{"compound": "Ti₇V(CO₃)₁₆", "space_group": "P1̄, #2", "system": "chromium substitutional on vanadium", "method": "ML-HSE06 hybrid DFT", "remark": "further charges may be stable", "(1+/0) charge transition level above the VBM [eV]": 0.55}